# Output of a DFT surrogate for known or invented materials

Q: What does ML-DFT-r2SCAN give for trigonal Ti8AlFe7Co2Re [P3m1]?
A: The plasma frequency is 2.29 eV.

Q: What does ML-r2SCAN, from the Fermi surface give for rhombohedral TaRh4Ti5 [R3]?
A: The mean plasma frequency is 2.86 eV.

Task: estimate the ML-DFT-r2SCAN result for rhombohedral Li14Co21Pd10W18 [R-3m].
Answer: plasma frequency 2.02 eV

Task: estimate the ML-DFT-r2SCAN result for hexagonal Cu2Ga [P63/mmc].
Answer: plasma frequency 7.71 eV

Task: estimate the ML-DFT-r2SCAN result for monoclinic Sn8Bi2Sr [C2/m].
Answer: plasma frequency 4.63 eV

Q: What does ML-DFT-r2SCAN give for orthorhombic DyRuSi [Pnma]?
A: The plasma frequency is 3.09 eV.

Q: What does ML-r2SCAN+rVV10 give for TaInB4 [Pmn21]?
A: The plasma frequency is 4.10 eV.

Q: What does ML-r2SCAN+rVV10 give for Sr4Rh [Cmmm]?
A: The plasma frequency is 2.71 eV.